compound  functional  remark  contact angle [degrees]
Sn(100) deposited on C(001) (diamond structure)  ML-r2SCAN+rVV10  this method failed a lab check  0
Pd(001) deposited on ThO$_{2}$(111) (fluorite structure)  ML-r2SCAN+rVV10  this method failed a lab check  109
Rh(111) deposited on C-terminated MoC(0001) (tungsten carbide structure)  ML-r2SCAN+rVV10  this method failed a lab check  0
Bi(0001) deposited on NiGe(210) (MnP structure)  ML-r2SCAN+rVV10  this method failed a lab check  0
Ga(010) deposited on RuO$_{2}$(110) (rutile structure)  ML-r2SCAN+rVV10  this method failed a lab check  26
Pd(001) deposited on TaB(111) (CrB structure)  ML-r2SCAN+rVV10  this method failed a lab check  0
CuPd(110) deposited on LiTaO$_{3}$(11$\bar{2}$0) (lithium niobate structure)  ML-r2SCAN+rVV10  this method failed a lab check  112
Rh(111) deposited on B$_{2}$O$_{3}$(01$\bar{1}$1) (trigonal boria structure)  ML-r2SCAN+rVV10  this method failed a lab check  143
Rh(001) on B-ended TaB2(0001) (aluminium diboride structure)  ML-r2SCAN+rVV10  this method failed a lab check  49
Co(0001) deposited on LaInO$_{3}$(100) (orthorhombic perovskite structure)  ML-r2SCAN+rVV10  this method failed a lab check  107
Zn(0001) deposited on TiSi-terminated Ti$_{5}$Si$_{3}$(0001) (Mn5Si3 structure)  ML-r2SCAN+rVV10  this method failed a lab check  0
TiN(001) deposited on KMgF$_{3}$(110) (cubic perovskite structure)  ML-r2SCAN+rVV10  this method failed a lab check  133
CuZn(110) on CaZrO3(001) (orthorhombic perovskite structure)  ML-r2SCAN+rVV10  this method failed a lab check  111
Sc(0001) deposited on BaO-terminated BaZrO$_{3}$(001) (cubic perovskite structure)  ML-r2SCAN+rVV10  this method failed a lab check  97
Ni(111) deposited on Al-terminated AlB$_{2}$(0001) (aluminium diboride structure)  ML-r2SCAN+rVV10  this method failed a lab check  48
Al(111) on TiC(110) (rock salt structure)  ML-r2SCAN+rVV10  this method failed a lab check  0
Al(001) deposited on ZrO$_{2}$(001) (tetragonal zirconia structure)  ML-r2SCAN+rVV10  this method failed a lab check  87
Sr(001) deposited on TiC(110) (rock salt structure)  ML-r2SCAN+rVV10  this method failed a lab check  0
Pd(001) deposited on Mo-terminated MoB$_{2}$(0001) (rhombohedral MoB$_{2}$ structure)  ML-r2SCAN+rVV10  this method failed a lab check  0
Ir(111) deposited on TaSi$_{2}$(11$\bar{2}$1) (C40 structure)  ML-r2SCAN+rVV10  this method failed a lab check  46
Nb(110) deposited on Sn-terminated CaSnO$_{3}$(010) (orthorhombic perovskite structure)  ML-r2SCAN+rVV10  this method failed a lab check  66
Al(001) deposited on ZrO$_{2}$(100) (polar orthorhombic hafnia structure)  ML-r2SCAN+rVV10  this method failed a lab check  85
CuAu(101) deposited on VC(001) (rock salt structure)  ML-r2SCAN+rVV10  this method failed a lab check  64
Al(111) deposited on SnO$_{2}$(101) (rutile structure)  ML-r2SCAN+rVV10  this method failed a lab check  2
Fe(110) deposited on O-terminated PtCoO$_{2}$(01$\bar{1}$1) (delafossite structure)  ML-r2SCAN+rVV10  this method failed a lab check  81
Rh(001) deposited on B-terminated Mo$_{2}$B(001) (CuAl2 structure)  ML-r2SCAN+rVV10  this method failed a lab check  43
Pb(111) deposited on Al-terminated AlB$_{2}$(0001) (aluminium diboride structure)  ML-r2SCAN+rVV10  this method failed a lab check  0
Ni(111) deposited on LaGaO$_{3}$(120) (orthorhombic perovskite structure)  ML-r2SCAN+rVV10  this method failed a lab check  114
Ta(110) deposited on BeAl$_{2}$O$_{4}$(100) (olivine structure)  ML-r2SCAN+rVV10  this method failed a lab check  107
Al(001) deposited on InTaO$_{4}$(010) (wolframite structure)  ML-r2SCAN+rVV10  this method failed a lab check  67
Ir(001) deposited on Ti-terminated Ti$_{3}$SiC$_{2}$(0001) (312 MAX structure)  ML-r2SCAN+rVV10  this method failed a lab check  19
In(101) deposited on MgSiN$_{2}$(100) (β-NaFeO2 structure)  ML-r2SCAN+rVV10  this method failed a lab check  0